All values below are estimates from a machine-learned model of what the named method would give, not calculations or measurements. Some random noise has been added.

Entry for Si2N2O (Cmc21) containing one Ca atom in place of a host Si atom and one Pd atom in an interstitial position as nearest neighbours (remark: all defects neutral): surrogate HSE06 defect-defect binding energy = about 5.0 eV.
[surrogate r2SCAN] The best-site segregation energy for an extra Au atom between lattice sites at the CoSi (FeSi type)/SiGe(110) interface (remark: an idealized interface) is -2.4 eV.
Surrogate HSE06 puts the neutral-state binding energy for a complex of interstitial N and Be occupying one Ca site at nearest-neighbour separation in CaF2 at 2.0 eV.
Based on surrogate HSE06, the pairing energy (isolated neutral defects minus neutral pair, positive if bound) for a defect pair in germanium with interstitial Cu next to one Cu atom in an interstitial position is estimated at 0.3 eV.
The predicted interstitial detachment energy (cost of moving the added interstitial far from the cluster, all species neutral) for germanium containing an interstitial Cr atom attached to the vacancy-centred B2V cluster, using surrogate HSE06, is 4.01 eV.
Here the dopant segregation energy (best interface site relative to the semiconductor interior, negative if the interface is preferred) for the BaSi/Ge(111) interface with an extra Ru atom between lattice sites (remark: an idealized interface) is given by surrogate r2SCAN as -2.1 eV.
Estimated defect binding energy (pair and separate parts all uncharged, positive means bound) for the nearest-neighbour pair of a vacancy on the O sublattice and Na at a site normally held by Ti in SrTiO3 (I4/mcm) (surrogate HSE06): 5.6 eV.
According to surrogate HSE06, the defect-pair binding energy for substitutional P on the O site directly beside Se at a site normally held by O in quartz-type GeO2 (remark: all defects neutral) equals 0.7 eV.
The short answer is that the surrogate r2SCAN minimum segregation energy (interface minus semiconductor interior, at the most favourable site) for P at a site normally held by Si at an interface site in the Ca/SiGe(110) stack (remark: an idealized interface) is -0.90 eV.
Surrogate HSE06 puts the interstitial trapping energy for the F_i defect added to a dopant-vacancy complex of composition C3V in silicon (remark: all defects neutral) at 3.7 eV.
Note on the Mo_i defect sitting between the Mo3Si (A15) film and the Ge(110) surface (remark: an idealized interface): interfacial dopant segregation energy with surrogate r2SCAN is -3.88 eV.
When substitutional Te on the Si site at the plane of contact between amorphous Ga2O3 and Si3Ge(001) (remark: an idealized interface; a learned potential made the glass) is treated with surrogate r2SCAN, the segregation energy per atom (most stable interface position minus a position inside the semiconductor) is about -0.99 eV.
For the interface between Nb(110) and Ru-ended RuSi(111) (caesium chloride structure) containing Mn at a coverage of 1/3 ML (remark: this method has passed no lab check, and failed one on pairs that react), we find the surrogate r2SCAN+rVV10 separation energy per unit area (after relaxation, impurity kept on the side that minimizes the energy) to be about 4.71 J/m2.
Q: What is the surrogate r2SCAN bulk-to-interface segregation energy for one Zn atom in place of a host Ge atom at the interface that Ge(110) forms with Mo3Ge (remark: an idealized interface)? A: -0.93 eV.
The entry for the nearest-neighbour pair of Na occupying one Zr site and Be on the Si sublattice in ZrSiO4 (I41/amd) records the surrogate HSE06 pair binding strength (energy by which the neutral pair lies below its separate neutral constituents) as about 1.0 eV.
